# Machine-learning estimates for possibly hypothetical materials

F-43m Li2AgSb(110) on Fm-3m RbBr(100) by ML-r2SCAN+rVV10 with HSE06 band edges -> conduction band offset of Li<sub>2</sub>AgSb with respect to RbBr -0.06 eV
C<sub>20</sub>H<sub>34</sub>Pd<sub>2</sub>NiO<sub>10</sub> (space group P-1) by ML-r2SCAN+rVV10 shifted to the HSE06 gap -> optical constant n at 589 nm 1.77
amorphous HfTiON (26 at.% Hf, 8.7 at.% Ti, 57.5 at.% O and 7.8 at.% N) by ML-r2SCAN+rVV10 (remark: a learned potential made the glass) -> mean nearest-neighbour bond distance 2.083 Å
YCrFeO6 (space group P-31c) by ML-r2SCAN+U and HSE06 -> highest LO frequency of the IR-active modes 745 cm^-1
La<sub>5</sub>Mn<sub>2</sub>Cl<sub>9</sub> (space group P-1) by ML-r2SCAN+rVV10 shifted to the HSE06 gap -> η<sub>max</sub> of an ideal 0.5 μm thick solar cell (direct transitions only) 21.9 %
Sr4LaZn2Ga3Pt3 (space group Imm2) by ML-r2SCAN -> θ<sub>D</sub> 197 K
CaTl<sub>16</sub>In<sub>3</sub>Ir<sub>4</sub> (space group Pmma) by ML-r2SCAN -> C<sub>abs</sub>/V of a small sphere in water (400–700 nm) 13.2 μm²/μm³
ScSnNi<sub>4</sub> (space group F-43m) by ML-r2SCAN -> spin polarization ratio at the Fermi level 2 %
Ba3Gd2W2O12 (space group Pn-3m) by ML-HSE06 -> predicted smallest direct gap 3.92 eV
LaGa<sub>2</sub>Cu<sub>2</sub>O<sub>4</sub>S<sub>2</sub> (space group I4/mmm) by ML-r2SCAN+rVV10 -> R at λ = 650 nm 15.1 %
Ba<sub>2</sub>AlGeN (space group P2<sub>1</sub>/m) by ML-r2SCAN+rVV10 -> predicted derivative of the smallest direct gap with respect to ln V 0.38 eV
Th<sub>7</sub>PaGeIr<sub>3</sub>Ru (space group P4mm) by ML-r2SCAN -> density of states at the Fermi level with spin-orbit coupling 0.88 per eV per atom
B<sub>17</sub>H<sub>19</sub>HgO<sub>2</sub> (space group P-1) by ML-r2SCAN+rVV10 shifted to the HSE06 gap -> optical constant n at 589 nm 1.87
GeAsF (space group P3m1) by ML-r2SCAN+rVV10 -> in-plane (ab) hole effective mass 0.45 m_0
SiTe<sub>2</sub>(0001) deposited on PbO(100) by ML-r2SCAN+rVV10 -> interfacial dipole 0.33 eV
ScHf<sub>4</sub>Rh<sub>5</sub> (space group P4/mmm) by ML-r2SCAN -> density of states at the Fermi level with spin-orbit coupling 0.78 per eV per atom
AlN(11-20)/hexagonal MoTe<sub>2</sub>(0001) stack by ML-r2SCAN+rVV10 with HSE06 band edges -> conduction band offset of AlN with respect to MoTe<sub>2</sub> 2.98 eV
ScTe(10-10) deposited on RbDyS<sub>2</sub>(0001) by ML-r2SCAN+rVV10 -> shortest distance across the interface 3.72 Å
CsEuMo2O8 (space group P2/c), at 300 K by ML-r2SCAN -> median speed of heat-carrying phonons 1.62 km/s
I4/mmm ZrH2(101) on P42/mnm MgF2(100) by ML-r2SCAN+rVV10 -> interfacial dipole -0.29 eV
Fe<sub>2</sub>Sc<sub>2</sub>Si<sub>3</sub> (space group I4/mmm) by ML-r2SCAN -> density of states at the Fermi energy 0.466 per eV per atom
YScZrPd (space group P4mm) by ML-r2SCAN -> shear-wave speed c<sub>s</sub> 2.39 km/s
Sc<sub>4</sub>RhOs<sub>5</sub> (space group P4/mmm) by ML-r2SCAN -> mean atomic volume 15.9 Å3/atom
CoRhZnSn (space group F-43m) by ML-r2SCAN -> localized surface plasmon resonance quality factor −ε<sub>1</sub>/ε<sub>2</sub> at 633 nm 0.22